{"compound": "Zn₃Ga₄Re₃Ag₂Rh₁₂", "space_group": "Cm", "method": "ML-r2SCAN", "maximum spin moment within an atomic sphere [μ_B]": 0.50}
{"compound": "SrZrN2", "space_group": "Cmmm", "method": "ML-r2SCAN", "m_e* (DOS) [m_e]": 0.51}